Predictions of a model fitted to DFT for real and hypothetical materials

Formula  Theory  Result
junction between InGaAs (In fraction 0.5) and In₀.₂₅Al₀.₇₅P₀.₆₂₅Sb₀.₃₇₅ on a (001) InP substrate  ML-HSE06 + SOC  estimated energy gap of In₀.₂₅Al₀.₇₅P₀.₆₂₅Sb₀.₃₇₅ 1.40 eV
In0.875Ga0.125As/In0.375Al0.625As0.125Sb0.875 on GaAs(110)  ML-HSE06 + SOC  estimated energy gap of In₀.₃₇₅Al₀.₆₂₅As₀.₁₂₅Sb₀.₈₇₅ 0.539 eV
junction between InAs and AlGaAs (Al fraction 0.375) on a (110) GaAs substrate  ML-HSE06 + SOC  estimated energy gap of Al₀.₃₇₅Ga₀.₆₂₅As 1.80 eV
junction between Al₀.₇₅Ga₀.₂₅As₀.₅₆₂₅Sb₀.₄₃₇₅ and AlAsSb (Sb fraction 0.625) on a (001) GaSb substrate  ML-HSE06 + SOC  estimated energy gap of AlAs₀.₃₇₅Sb₀.₆₂₅ 1.32 eV
Al0.1875Ga0.8125As/In0.25Al0.75As on GaAs(001)  ML-HSE06 + SOC  estimated energy gap of In₀.₂₅Al₀.₇₅As 1.77 eV
junction between AlGaAs (Al fraction 0.875) and GaPSb (Sb fraction 0.25) on a (001) In₀.₃₇₅Ga₀.₆₂₅As substrate  ML-HSE06 + SOC  estimated energy gap of GaP₀.₇₅Sb₀.₂₅ 1.07 eV
junction between InAs and In₀.₅Al₀.₂₅Ga₀.₂₅As on a (001) In₀.₂₅Al₀.₇₅As substrate  ML-HSE06 + SOC  estimated energy gap of In₀.₅Al₀.₂₅Ga₀.₂₅As 1.09 eV
junction between Zn₀.₆₂₅Mg₀.₃₇₅S₀.₆₂₅Se₀.₃₇₅ and GaPSb (Sb fraction 0.75) on a (001) In₀.₈₇₅Al₀.₁₂₅As substrate  ML-HSE06 + SOC  estimated energy gap of GaP₀.₂₅Sb₀.₇₅ 0.639 eV